Neither calculated nor measured, every value below is a machine-learned model's estimate of what the named method would find. Some random noise has been added.

If ML-HSE06 is used for one F atom in an interstitial position and a single In atom replacing C side by side in C (Fd-3m), the resulting neutral binding energy (referenced to the two isolated neutral defects, positive if pairing is favoured) is 2.2 eV.
Note on rock salt-type TiN(110) covered first with 12.5 atoms of F per square nanometre and then with In(101) (remark: this method has passed no lab check, and failed one on pairs that react): impurity-modified work of separation with ML-r2SCAN+rVV10 is 0.62 J/m².
The table lists the ML-r2SCAN interface segregation energy for Mg at a site normally held by Ge in the interfacial region of Cu (fcc)/Ge(001) (remark: an idealized interface) as -1.9 eV.
In ML-HSE06, the binding energy (cost of moving the two defects far apart, all species neutral) associated with one C atom adsorbed on the sheet adjacent to a single Zn adatom in monolayer MoSe2 is about 1.91 eV.
The short answer is that the ML-HSE06 defect-defect binding energy for the product of an extra Zr atom on the monolayer falling into a vacancy left by a missing Se atom in monolayer WSe2 (remark: all defects neutral) is 3.1 eV.
For the first-neighbour pair formed by one C atom in place of a host Al atom and an interstitial Au atom in rhombohedral LaAlO3, the binding energy (cost of moving the two defects far apart, all species neutral) at the ML-HSE06 level of theory is 5.40 eV.
The binding energy (cost of moving the two defects far apart, all species neutral) obtained with ML-HSE06 for an interstitial Ru atom and interstitial Cl side by side in Sc2O3 is 4.42 eV.
Evaluating the binding energy (separated minus paired, all defects neutral) for a single Li atom replacing Ga in the first coordination shell of an extra Cu atom between lattice sites in zinc-blende GaSb with ML-HSE06 gives 1.7 eV.
The ML-HSE06 number for the pair binding energy of one Fe atom in an interstitial position directly beside a vacant Be site in BeO (remark: all defects neutral) is 10.4 eV.
For an interstitial B atom at the WSi2/Ge(001) interface (remark: an idealized interface), the segregation energy per dopant atom expected from ML-r2SCAN is -2.90 eV.
ML-HSE06 predicts the trapping energy (energy released when the neutral cluster binds one more neutral interstitial) for interstitial Ta bound to a vacancy whose nearest neighbours include four In in silicon to be 0.9 eV.
The pair dissociation energy (energy needed to split the neutral pair into isolated neutral defects) for the nearest-neighbour pair of a substitutional P atom and one Li atom in an interstitial position in silicon, according to ML-HSE06, is 0.9 eV.
The segregation energy (negative when the best interface site is more stable than a site inside the semiconductor) obtained with ML-r2SCAN for the As-on-Si substitution at the Si(001) face beneath a layer of TaC (rock salt) (remark: an idealized interface) is -0.6 eV.
In this work, the interface segregation energy (referenced to the dopant inside the semiconductor, negative if the best interface site attracts it) for the TaAl3 (relaxed from COD 4312726)/Si(001) heterointerface hosting the Ru_i defect (remark: an idealized interface) at the ML-r2SCAN level is -2.4 eV.
Modelling the LaS/Ge(001) interface with one Al atom in an interstitial position (remark: an idealized interface) with ML-r2SCAN, one finds that the interface segregation energy is -2.4 eV.
